Surrogate-model predictions

| crystal | method | remark | work of separation W_sep [J/m^2] |
|---|---|---|---|
| Ca4Sb2O(001)/BaZrO3(100) | ML-estimated r2SCAN+rVV10 | - | 0.89 |
| Pt2Ge3(100)/CaI2(0001) | ML-estimated r2SCAN+rVV10 | this method failed a lab check: work of separation | 0.29 |
| C2/m BiSe2(10-1) on I4/mmm Bi2O2Te(101) | ML-estimated r2SCAN+rVV10 | - | 0.69 |
| CaMg2N2(0001)/MgGeAs2(001) | ML-estimated r2SCAN+rVV10 | - | 0.92 |
| Fm-3m K2Se(111) on F-43m ZnS(110) | ML-estimated r2SCAN+rVV10 | - | 0.26 |
| YRh2(110)/monoclinic HfZrO4(102) [ferroelectric hafnia (210)] | ML-estimated r2SCAN+rVV10 | this method failed a lab check: work of separation | 1.97 |
| P6/mmm NbB2(0001) on I-42d CuAlSe2(101) | ML-estimated r2SCAN+rVV10 | this method failed a lab check: work of separation | 2.38 |
| WC(10-11)/LaFeO3(100) | ML-estimated r2SCAN+rVV10 | this method failed a lab check: work of separation | 2.95 |